Source of all values: a machine-learned model estimating the named method's output, not calculations or measurements. Some random noise has been added.

ML-predicted r2SCAN | a film of Na(110) on tetragonal zirconia-type ZrO2(101) with C impurities at 4.4e14 cm⁻² at the interface (remark: not checked against measurements) | work of adhesion (energy per area to part the interface into relaxed surfaces, leaving the impurity where the energy is lower) | 0.2 J/m²
The ML-predicted r2SCAN result for the interfacial work of separation of the Mg(0001)/Ti2N(111) (anti-rutile structure) interface with Al at a dose of 6.2e14 cm^-2 (remark: not checked against measurements) is about 1.8 J/m².
In the ML-predicted HSE06 description of an extra Na atom between lattice sites and Bi substituting for C side by side in SiC (P63mc), the pairing energy (isolated neutral defects minus neutral pair, positive if bound) is 0.4 eV.
ML-predicted HSE06 predicts the association energy (energy released on pairing, with all species neutral) for a single Sb atom replacing O with one Cu atom in an interstitial position as its nearest neighbour in α-quartz SiO2 to be 3.75 eV.
The table lists the ML-predicted r2SCAN relaxed interfacial work of separation for Zn(0001) on Ti-ended 211 MAX-type Ti2AlC(0001) with a sheet density of 8.9e14 H atoms per cm² where the two meet (remark: not checked against measurements) as 1.3 J/m2.
When a single Zr interstitial attached to the S2V cluster in Ge is treated with ML-predicted HSE06, the interstitial binding energy (relative to the existing neutral cluster and a distant neutral interstitial, positive if bound) is about 3.4 eV.
With the ML-predicted HSE06 functional, the defect-defect binding energy for a defect pair in SiGe with a single Li atom replacing Ge next to the C interstitial (remark: all defects neutral) works out to about 3.7 eV.
In ML-predicted r2SCAN, the energy of segregation (dopant at the optimal interface site minus dopant in the semiconductor) associated with the Ag interstitial at the plane of contact between VGe2 and Si(110) (remark: an idealized interface) is -2.3 eV.
For Ir(111) on M′-fergusonite-type YTaO4(010) with H at 1/2 monolayer coverage between them (remark: this method failed a lab check: a work of adhesion's change between two substrates), the impurity-modified work of separation expected from ML-predicted r2SCAN+rVV10 is 0.7 J/m2.
Property: binding energy (cost of moving the two defects far apart, all species neutral); system: one Li atom in an interstitial position directly beside an extra Cr atom between lattice sites in quartz-type GeO2; ML-predicted HSE06 value: 0.4 eV.
The ML-predicted HSE06 number for the pair binding energy (energy of the isolated neutral defects minus that of the neutral pair) of a defect pair in rutile TiO2 with Ga occupying one Ti site next to In on the Ti sublattice is 0.3 eV.
For the vacancy-dopant cluster Sn4V in silicon after capturing one Cr atom in an interstitial position, the trapping energy (energy released when the neutral cluster binds one more neutral interstitial) expected from ML-predicted HSE06 is 1.68 eV.
